Estimates from a network trained on simulations for real and hypothetical materials.

At the ML-r2SCAN+rVV10 with HSE06 band edges level, Fm-3m AgBr(100) on Fd-3m La2Hf2O7(110) shows a valence-band edge of AgBr above that of La2Hf2O7 of 1.60 eV.
At the ML-r2SCAN+rVV10 with HSE06 band edges level, a CaSe(100)/AgLuS2(103) (I-42d) heterostructure shows a valence-band edge of CaSe above that of AgLuS2 of 0.13 eV.
At the ML-r2SCAN+rVV10 with HSE06 band edges level, an Ar(100)/DyNiSb(100) heterostructure (remark: 4f levels left out) shows a valence-band edge of Ar above that of DyNiSb of -7.25 eV.
At the ML-r2SCAN+rVV10 with HSE06 band edges level, an orthorhombic BaTiO3(100)/BP(100) heterostructure shows a valence-band edge of BaTiO3 above that of BP of -2.62 eV.
According to ML-r2SCAN+rVV10 with HSE06 band edges, C2/m AlNbO4(001) on P-3m1 CaO2H2(0001) has a valence-band edge of AlNbO4 above that of CaO2H2 of -0.76 eV.
At the ML-r2SCAN+rVV10 with HSE06 band edges level, a cubic BN(110)/SrTiO3(110) heterostructure shows a valence-band edge of BN above that of SrTiO3 of 1.38 eV.
At the ML-r2SCAN+rVV10 with HSE06 band edges level, a PbS(111)/Ca2GeO4(010) heterostructure shows a valence-band edge of PbS above that of Ca2GeO4 of 3.27 eV.
At the ML-r2SCAN+rVV10 with HSE06 band edges level, an AlInAs2(100) [zincblende (110)]/Ag2BaSnS4(001) heterostructure shows a valence-band edge of AlInAs2 above that of Ag2BaSnS4 of -0.06 eV.